Approximate values: calculated results with some random noise added.

Approximate HSE06 hybrid DFT three-dimensional migration energy for Li migration by the interstitial mechanism in SiC (F-43m, 3C, charge +1): about 2.3 eV.
What does approximate r2SCAN meta-GGA give for the three-dimensional migration energy of He migration by the interstitial mechanism in TiO2 (I41/amd, anatase, charge 0)? 0.2 eV.
Based on approximate HSE06 hybrid DFT, the Em along [0 0 1] for migration of the B interstitial in β-silicon nitride (P63/m, q=-1) is estimated at about 0.92 eV.
Approximate HSE06 hybrid DFT predicts the three-dimensional migration energy for migration of the He interstitial in ordered zinc-blende Si0.5Ge0.5 (F-43m, q=0) to be 0.5 eV.
Within the approximate r2SCAN meta-GGA approximation, the three-dimensional migration energy for migration of the Re_Ti–v_Ti pair in rock-salt titanium carbide (Fm-3m) (remark: The search reached its limit of time before it had tried every likely hop, so a lower path is likelier than usual; The C atoms round a vacancy of Ti can bond to each other in many ways, of which a search meets only some) takes the value about 4.5 eV.
The three-dimensional migration energy that approximate HSE06 hybrid DFT assigns to migration of the Si interstitial in diamond-cubic carbon (Fd-3m, q=0, unpaired electrons: 2) (remark: If the spin changes on the way, to 0 unpaired electrons, the barrier in r2SCAN could be as low as 4.75 eV; If the spin changes on the way, to 0 unpaired electrons, the barrier in HSE06 could be as low as 4.83 eV, or lower if opposite spins part) is 6.57 eV.
As for migration of the Sb interstitial in rutile germanium dioxide (P42/mnm, q=+3), the three-dimensional migration energy with approximate HSE06 hybrid DFT comes out at about 2.79 eV.
For Cl migration by the vacancy mechanism in ZnS (F-43m, zinc-blende, on S's site, paired with a vacancy of S, charge +1), we find the approximate HSE06 hybrid DFT three-dimensional migration energy to be 2.23 eV.
Question: For migration of the Zn interstitial in rutile tin dioxide (P42/mnm, q=+2) (remark: The lowest form's or the saddle's largest moves, in the smaller cell and then in HSE06, add up to over 0.8 Å, so HSE06's value is less sure), what is the Em along [0 0 1] in approximate r2SCAN meta-GGA? Answer: 0.01 eV.
The approximate HSE06 hybrid DFT number for the three-dimensional migration energy of migration of the In_Cd–v_Cd pair in zinc-blende cadmium telluride (F-43m, q=-1) is about 1.4 eV.
With approximate HSE06 hybrid DFT, the three-dimensional migration energy for migration of the vanadium interstitial in 3C-silicon carbide (F-43m, q=0, unpaired electrons: 5) (remark: In r2SCAN, at the highest saddle, a mostly filled level lies 0.13 eV above the host's conduction edge, so with that method's gap the defect may not hold this charge there; If the spin changes on the way, to 3 unpaired electrons, the barrier in r2SCAN could be as low as 2.88 eV; If the spin changes on the way, to 3 unpaired electrons, the barrier in HSE06 could be as low as 2.90 eV; If the spin changes on the way, to 1 unpaired electrons, the barrier in r2SCAN in the smaller cell could be as low as 3.09 eV) is 3.7 eV.
The entry for migration of the Au interstitial in rhombohedral lithium tantalate (R3c, q=+3) records the approximate HSE06 hybrid DFT three-dimensional migration energy as about 2.07 eV.
This section concerns migration of the Ag interstitial in zinc-blende gallium antimonide (F-43m, q=+1), whose three-dimensional migration energy in approximate r2SCAN meta-GGA is 0.30 eV.
Estimated three-dimensional migration energy for H migration by the interstitial mechanism in ZnS (F-43m, zinc-blende, charge -1) (approximate HSE06 hybrid DFT): about 1.0 eV.
Q: What is the approximate r2SCAN meta-GGA three-dimensional migration energy for migration of the N interstitial in diamond-cubic silicon (Fd-3m, q=-1)? A: 0.71 eV.
